Estimates, from a fitted model

# ML-estimated electrical resistivity [μΩ cm]; ML-estimated highest optical mode frequency [cm-1]; ML-estimated Debye temperature [K]; ML-estimated mean atomic volume [Å^3]
Al₃S₄Sn₁₃: 68 280 208 25.2
CuCo₂Zr: 41 260 372 13.61
TmGaPd: 50 220 231 18.87
VTaCrHfC₄ [Fm3̄m]: 140 760 628 10.38
Ni₈Cu₆La₃: 26 270 329 15.02
EuMg₂Au₀.₉₈Ni₀.₀₂: 43 230 199 24.6
FeCr₂: 80 330 543 11.80
BaMn2B9: 110 990 779 9.70
Fe₆In₆Y [Immm]: 120 260 296 17.62
CoNdC₂: 100 1100 457 13.03
LaCo6Ge6: 49 320 458 14.21
ZrAsTe: 140 250 321 22.3
Rh3Se4: 180 270 276 17.99
LiFeSi: 290 450 472 13.14
PdVO₂: 15 730 436 11.12